Hf2Si on AlGaAs2(001) by ML-r2SCAN meta-GGA -> interfacial energy σ 0.60 J/m^2
Sb8Te3O9 (P-1), O and Te on each other's sites, charge: 0 by ML-r2SCAN+rVV10 -> site-exchange energy for two neighboring atoms 1.38 eV
Sc2Co5AlB2 (P4/mbm), (102) facet by ML-r2SCAN meta-GGA -> E_surf 2.58 J/m^2
largely disordered NiTa on amorphous Al2O3 by ML-r2SCAN meta-GGA (remark: a learned potential made the glass) -> ideal work of separation with unrelaxed surfaces 3.26 J/m^2
TlAgZn14S16 (P3m1), Br replacing S (Br(S)) by ML-DD-RSH-CAM (remark: further charges may be stable) -> donor level (+1/0) above E_v 2.15 eV
Ag2CrO2(RuO4) (P-1), (001) facet, from the bulk band edges by ML-HSE06 hybrid DFT -> IP 6.80 eV
Al(100)/CaBr2(110) by ML-r2SCAN+rVV10 with HSE06 band edges (remark: this method failed a lab check) -> n-SBH 2.36 eV
Ba4Ca7Al6Pt6 (I4mm) by ML-r2SCAN+rVV10 -> shear modulus 16.7 GPa
TiReO4 (C2/m) by ML-r2SCAN meta-GGA -> ΔH_f -2.43 eV atom⁻¹
ScGa3S4 (R3) by ML-r2SCAN meta-GGA -> static dielectric constant 12.7
amorphous Al30Se44Te26 by ML-r2SCAN+D3 (remark: a learned potential made the glass) -> estimated E_g (without band tails) 1.55 eV
amorphous Ca0.6Hf0.4O1.4 on GaN by ML-r2SCAN with hybrid band edges (remark: a learned potential made the glass; this method failed a lab check) -> conduction band offset (CBO, Ca0.6Hf0.4O1.4 relative to GaN) 1.63 eV
CaAlZrN3 (Cmcm), (110) surface by ML-r2SCAN meta-GGA -> IP 4.08 eV
Ba12Ta7ReO32 (P1) by ML-HSE06 hybrid DFT -> estimated band gap 2.20 eV
In7GaH7SeCl15 (P-1), (10-1) facet by ML-r2SCAN meta-GGA -> IP 7.05 eV
TiTaV (Cmcm) by ML-r2SCAN meta-GGA -> B_0 138 GPa
InTaMoO7 (P21/m) by ML-r2SCAN+rVV10 -> shear modulus 50 GPa
Na2CoO6 (P-3) by ML-r2SCAN meta-GGA -> shear modulus 28.5 GPa
a-Ti0.7Hf0.3O2 on Si by ML-r2SCAN with hybrid band edges (remark: a learned potential made the glass; this method failed a lab check) -> conduction band offset (CBO, Ti0.7Hf0.3O2 relative to Si) 0.28 eV
Mg5Ga2 on top of 4H-SiC(000-1) by ML-r2SCAN meta-GGA -> interfacial energy σ 1.30 J/m^2
melt-quenched amorphous Co0.8W0.1Nb0.1 by ML-r2SCAN meta-GGA (remark: a learned potential made the glass) -> volumetric mass density 10.34 g/cm^3
amorphous Mg62Zr38 oxide by ML-r2SCAN+rVV10 (remark: a learned potential made the glass) -> energy of formation ΔE_f -3.25 eV atom⁻¹
BaTiO3 (R-3), (11-26) facet by ML-r2SCAN meta-GGA -> E_surf 0.61 J/m^2
chalcopyrite CdSiSb2, Cu replacing Si (Cu(Si)), at the defect's most favorable μ limit by ML-r2SCAN+rVV10 with HSE06 band edges (remark: further charges may be stable) -> energy of defect formation with the Fermi level at the gap centre 1.03 eV